# Values estimated by a neural network

With ML-r2SCAN meta-GGA, we obtain for orthorhombic RbCaSI in No. 33 a directionally averaged lattice thermal conductivity κl at 300 K for a monoisotopic composition (Peierls–Boltzmann equation, r2SCAN) of 0.6 W/(m K).